# Surrogate-model predictions for known or invented materials (not first-principles results)

TiRh3/6H-SiC(0001) Schottky contact by ML-r2SCAN with HSE06 band edges (remark: this method failed a lab check) -> barrier height ΦBn 1.32 eV
Ba3Ga2Ge4O14 (C2) by ML-HSE06 -> ε_inf 3.06